Machine-learning estimates, not calculations

At the ML-predicted HSE06 level, the Ag_In substitutional defect directly beside interstitial O in InGaZnO4 (space group P2/m) (an ordered alloy) shows a binding energy (positive if they attract) (Ag_In(-1) + O_i(0) → Ag_In–O_i(-1)) of 0.76 eV.
At the ML-HSE06 level, Al on Hf's site next to interstitial O in monoclinic HfO2 (space group P21/c) shows an equilibrium binding energy at the host's own trapped hole's level of 0.87 eV.